Machine-learning estimates, not calculations

monoclinic HfO2, Mn–W defect pair (Mn_Hf–W_Hf); estimated hybrid DFT (HSE06) (remark: shallow levels aren't counted); transition level above valence band (0/-1): 3.13 eV
3C-SiC (space group F-43m), Mg on Si's site next to interstitial K; estimated hybrid DFT (HSE06) (remark: shallow levels aren't counted); transition level above valence band (+1/0): 0.23 eV
theta-Al2O3 (space group C2/m), Zn on Al's site next to Zn on Al's site; ML-hybrid DFT (HSE06) (remark: shallow levels aren't counted); transition level above valence band (0/-1): 1.1 eV